The following values are all machine-learning estimates of the named functional's results, rather than calculations or measurements. Some random noise has been added.

For the binding energy (positive if they attract) (between neutral defects) of the selenium-nickel pair (Se(As)–Ni(Ga)) in zinc-blende GaAs (F-43m, no. 216), ML-DFT-HSE06 yields 0.8 eV.
For reference, the ML-DFT-HSE06 binding energy of the complex (neutral defects, positive = bound) for the silicon–zinc complex (Si(Te)–Zn(i)) in CdTe is 1.9 eV.
Question: For a Mg atom occupying a Hf lattice site adjacent to a Li atom occupying a Hf lattice site in monoclinic hafnium dioxide (P2_1/c), what is the binding energy Eb (neutral defects, energy cost of separating the pair) in ML-DFT-HSE06? Answer: 0.43 eV.
Entry for Ti_Be–B_i in wurtzite BeO (No. 186): ML-DFT-HSE06 pairing energy (neutral defects, energy released on pairing) = 0.07 eV.
The ML-DFT-HSE06 number for the binding energy of the complex for neutral pair from neutral constituents (positive = bound) of a Hf–P defect pair (Hf(i)–P(O)) in rutile (titanium dioxide) is 1.0 eV.
For interstitial Mn next to interstitial Nb in C (Fd-3m), ML-DFT-HSE06 gives the association energy (neutral pair from neutral constituents, > 0 is attractive) as 5.0 eV.
For a system consisting of W on Zn's site next to interstitial Ni in zinc-blende ZnSe (F-43m), the ML-DFT-HSE06 complex binding energy (positive = bound) for neutral defects is 1.38 eV.
For the pair dissociation energy (energy needed to split the neutral pair into isolated neutral defects) for Na occupying one Mo site and an extra Cl atom on the monolayer in adjacent positions in the single-layer MoSe2 lattice, the ML-DFT-HSE06 value is about 1.01 eV.
The complex binding energy (energy released on pairing) for neutral defects that ML-DFT-HSE06 assigns to the (F_i–Te_O) defect complex in o-HfO2 (#29) is 0.7 eV.
[ML-DFT-HSE06] The binding energy (positive if they attract) (between neutral defects) for an Al–S defect pair (Al_B–S_i) in h-BN (P6_3/mmc, No. 194) is 1.88 eV.
The table lists the ML-DFT-HSE06 pairing energy (neutral defects, isolated defects minus complex) for Co on Ga's site next to Mn on Ga's site in wurtzite GaN (P63mc) as about 1.4 eV.
At the ML-DFT-HSE06 level, the association energy for neutral pair from neutral constituents (> 0 is attractive) for the phosphorus–vacancy complex (P_N–v_Al) in AlN is 5.2 eV.
The ML-DFT-HSE06 prediction for the binding energy (positive if they attract) (between neutral defects) of a Re dopant on a Ti site paired with a Si dopant on an O site in tetragonal TiSrO$_{3}$ is 0.2 eV.
